orthorhombic Rh4Pd3Ir9Y4 [Cmcm, orthorhombic] | ML-r2SCAN | ħω_p: 3.20 eV
amorphous Ta0.6Ti0.4O2.3 on GaN | ML-r²SCAN with hybrid band edges (remark: a learned potential made the glass; this method failed a lab check) | CBO (Ta0.6Ti0.4O2.3 − GaN): 0.97 eV
tetragonal Bi2ZnLa(1 1 6) surface [I4/mmm, tetragonal] | ML-r2SCAN | surface energy per unit area: 0.59 J/m²
F-43m InP(110)/Fm-3m Cs2TeCl6(100) | ML-r²SCAN+rVV10 (remark: this method failed a lab check) | interface separation energy: 0.23 J/m²
orthorhombic ThH2Po [Pmmn, orthorhombic] | ML-r2SCAN | rigidity modulus: 36.3 GPa
monoclinic NaCs2S6N9 [P2_1/c, monoclinic] | ML-HSE06 | ion-clamped dielectric constant: 3.04
orthorhombic In4Sc3Mg2Ca [Cmmm, orthorhombic] | ML-r2SCAN | rigidity modulus: 33.7 GPa
triclinic GaTa7H8N4O25(0 0 1) surface [P-1, triclinic], from the bulk band edges | ML-r2SCAN | VBM depth below vacuum: 7.45 eV
monoclinic NiSrBaGe2O7 [P2_1/m, monoclinic] | ML-HSE06 | ion-clamped dielectric constant: 3.17
LaGa2/GaN(000-1) | ML-r²SCAN with HSE06 band edges (remark: this method failed a lab check) | n-type Schottky barrier height: 1.02 eV
SrSnO3/LaAlxSc1−xO3 (x = 0.5) heterojunction on a (001) LaInS3 substrate | an ML model of a dielectric-dependent hybrid + spin-orbit coupling (remark: this method failed a lab check) | VBO (SrSnO3 − LaAl0.5Sc0.5O3): -0.68 eV
a-Si0.43In0.4Zr0.17O1.8 | ML-r2SCAN (remark: a learned potential made the glass) | static dielectric constant: 10.8